Estimates, from a fitted model

Columns: ML-estimated work function [eV]; ML-estimated melting point [kelvins]; ML-estimated thermal conductivity k [W/(m K)]; ML-estimated bulk modulus [gigapascals]; ML-estimated Debye temperature [K]
Si0.99Ni0.01 | 4.86 1465 48.4 94 610
B0.7Sr0.3MnO3 | 4.95 1637 3.92 124 500
MnO5SrTi | 5.13 1739 2.80 129 500
La0.66Sr0.34MnO3 | 4.68 1970 7.8 149 480
GeInPrSbTe2 | 4.55 1076 0.75 37.7 190
CsP2Rh2 | 1.61 1513 14.4 55 260
CsFe2P2 | 1.55 1460 4.31 48.5 330
La0.21Sr0.79B6 | 2.64 2766 16.1 162 820
orthorhombic strontium bromide iodide (SrIBr) (Pnma, orthorhombic) | 4.31 938 0.67 25.8 160
IrTe1.88Yb0.12 | 4.99 1593 3.56 107 220
hexagonal Zr0.2Ta0.8B2 (P6/mmm, hexagonal) | 4.55 3391 71 303 690
Ga6Yb | 4.02 779 17.7 64 250
Ta0.94Al0.06 | 4.44 2652 22.3 204 260
NiO2Pt | 5.27 1779 74 221 360
Lu0.9Gd0.1 | 3.28 1739 9.9 48.1 180
PrSi66 | 4.66 1431 30.2 93 570
orthorhombic Fe7Si3 (Pbca, orthorhombic) | 4.46 1521 13.8 185 550
Zn0.5Ge1.5N2 | 5.21 1500 20.7 139 530
Ti0.15Sn0.85O | 4.87 1106 1.96 38.8 290
GeH6CNCl3 | 4.98 358 1.01 10.4 210
La0.01Pr0.99B5.87 | 3.01 2916 74 171 690
SnAs2S6 | 5.13 734 2.24 18.9 210
Mn(BiS2)2 | 4.72 1101 1.03 36.6 190
Ag2CeErGe2 | 3.81 1555 1.48 85 270